At the ML-r²SCAN+D3 level, amorphous As20Te65Se15 (remark: a learned potential made the glass) shows an energy of formation of 0.1 eV/atom.
According to ML-r²SCAN+D3, amorphous Ge33Si20S27Se20 (remark: a learned potential made the glass) has an energy of formation of -0.2 eV/atom.
According to ML-r²SCAN+D3, amorphous Ge30S70 (remark: a learned potential made the glass) has an energy of formation of -0.2 eV/atom.
According to ML-r2SCAN, amorphous Si0.5Al0.5O1.126N0.416 (remark: a learned potential made the glass) has an energy of formation of -2.4 eV/atom.
At the ML-r²SCAN+D3 level, amorphous As17Sb26Se57 (remark: a learned potential made the glass) shows an energy of formation of -0.1 eV/atom.
At the ML-r²SCAN+D3 level, amorphous Ge39Si13Se40Te8 (remark: a learned potential made the glass) shows an energy of formation of -0.1 eV/atom.
At the ML-r²SCAN+D3 level, amorphous Ge34As16S50 (remark: a learned potential made the glass) shows an energy of formation of -0.2 eV/atom.
At the ML-r²SCAN+D3 level, amorphous Sb12Al4Se84 (remark: a learned potential made the glass) shows an energy of formation of 0.0 eV/atom.
At the ML-r2SCAN level, amorphous As88Ti7Ga5 oxide (remark: a learned potential made the glass) shows an energy of formation of -1.9 eV/atom.
At the ML-r²SCAN+D3 level, amorphous Ge13Sb16Te43Se28 (remark: a learned potential made the glass) shows an energy of formation of 0.0 eV/atom.
According to ML-r²SCAN+D3, amorphous Ge34Si14S35Te17 (remark: a learned potential made the glass) has an energy of formation of -0.2 eV/atom.
At the ML-r²SCAN+D3 level, amorphous As28Sb23Ge13Se24Te12 (remark: a learned potential made the glass) shows an energy of formation of 0.0 eV/atom.
At the ML-r2SCAN level, amorphous Si0.52Al0.48O0.955N0.537 (remark: a learned potential made the glass) shows an energy of formation of -2.3 eV/atom.
According to ML-r2SCAN, amorphous 78SiO2–22TiO2 (mol%) (remark: a learned potential made the glass) has an energy of formation of -2.9 eV/atom.
According to ML-r²SCAN+D3, amorphous Ga19Se81 (remark: a learned potential made the glass) has an energy of formation of -0.2 eV/atom.
According to ML-r2SCAN, amorphous 88.9SiO2–11.1Al2O3 (mol%) (remark: a learned potential made the glass) has an energy of formation of -2.9 eV/atom.
At the ML-r²SCAN+D3 level, amorphous Ga9Ge69Te22 (remark: a learned potential made the glass) shows an energy of formation of 0.0 eV/atom.
According to ML-r2SCAN, amorphous Si0.67Al0.22Ti0.11O1.087N0.535 (remark: a learned potential made the glass) has an energy of formation of -2.3 eV/atom.
At the ML-r²SCAN+D3 level, amorphous As30Ge27Sb43 (remark: a learned potential made the glass) shows an energy of formation of 0.0 eV/atom.
At the ML-r2SCAN level, amorphous Y47Al30Si23 oxide (remark: a learned potential made the glass) shows an energy of formation of -3.4 eV/atom.
According to ML-r²SCAN+D3, amorphous Ge18Ga7Sb51S24 (remark: a learned potential made the glass) has an energy of formation of -0.1 eV/atom.
At the ML-r2SCAN level, amorphous Si0.66Ta0.17Y0.17O1.217N0.522 (remark: a learned potential made the glass) shows an energy of formation of -2.4 eV/atom.
According to ML-r2SCAN, amorphous Si0.56Y0.22Sr0.22O0.979N0.461 (remark: a learned potential made the glass) has an energy of formation of -2.6 eV/atom.
According to ML-r2SCAN, amorphous 52.4SiO2–28.6MgO–12.5Y2O3–6.5La2O3 (mol%) (remark: a learned potential made the glass) has an energy of formation of -3.2 eV/atom.
According to ML-r2SCAN, amorphous As59Mg26La15 oxynitride with 38% N (remark: a learned potential made the glass) has an energy of formation of -1.8 eV/atom.
At the ML-r²SCAN+D3 level, amorphous As36Sb5Si5Se31Te23 (remark: a learned potential made the glass) shows an energy of formation of 0.0 eV/atom.
At the ML-r2SCAN level, amorphous 88SiO2–12MgO (mol%) (remark: a learned potential made the glass) shows an energy of formation of -2.9 eV/atom.
According to ML-r2SCAN, amorphous As51Sr40Ta9 oxynitride with 18% N (remark: a learned potential made the glass) has an energy of formation of -2.3 eV/atom.
According to ML-r2SCAN, amorphous 80.2SiO2–19.8Sc2O3 (mol%) (remark: a learned potential made the glass) has an energy of formation of -3.1 eV/atom.
At the ML-r2SCAN level, amorphous Si0.88Mg0.12O1.209N0.447 (remark: a learned potential made the glass) shows an energy of formation of -2.3 eV/atom.
According to ML-r2SCAN, amorphous Al51Si39Sc10 oxynitride with 30% N (remark: a learned potential made the glass) has an energy of formation of -2.5 eV/atom.
According to ML-r2SCAN, amorphous Si0.53Al0.47O1.135N0.42 (remark: a learned potential made the glass) has an energy of formation of -2.4 eV/atom.